# Machine-learning estimates for materials that may not exist

Formula; Space group; Case; Functional; Remark; Result
Hf3InCo8; R3m; -; ML-r²SCAN; -; estimated E_gap 0.00 eV
interface of InxAl1−xAs (x = 0.375) with AlSb grown on In0.25Ga0.75As(001); -; -; ML-HSE06 with spin–orbit coupling; this method failed a lab check; valence band discontinuity ΔE_v (positive if higher in In0.375Al0.625As) -0.91 eV
YCuGe2; Cmcm; -; ML-r²SCAN; -; average linear thermal expansivity at T = 300 K 14.8 ×10⁻⁶ K⁻¹
K2Ni2GaCoO6; C2; -; ML-r2SCAN+U; -; B_0 126 GPa
Dy2Fe2GeO7; P-421m; -; ML-r²SCAN; -; CBM effective mass 0.47 mₑ
monolayer TiS3 on NbSe2; -; -; ML-r2SCAN+rVV10; -; unrelaxed W_sep 0.29 J/m^2
Y5ZrZn4; P4/mmm; -; ML-r²SCAN; -; estimated E_gap 0.00 eV
Ba2NiSb6; P-3m1; -; ML-r²SCAN; -; B_0 45.8 GPa
P-3m1 MgBr2(0001) on P63/mmc InGaO3(0001), fit 2; -; -; ML-r2SCAN+rVV10 with HSE06 band edges; -; valence band discontinuity ΔE_v (positive if higher in MgBr2) 0.10 eV
RaScTa3Nb2O13; I-4; -; ML-r²SCAN; -; effective hole mass 3.3 mₑ
fcc Pd; -; dilute Mo solute; ML-r²SCAN; -; E_sol relative to the pure solute element -0.71 eV
amorphous Al0.69Lu0.23Ge0.08Ox; -; -; ML-r2SCAN+rVV10; a learned potential made the glass; density (d) 4.94 g cm⁻³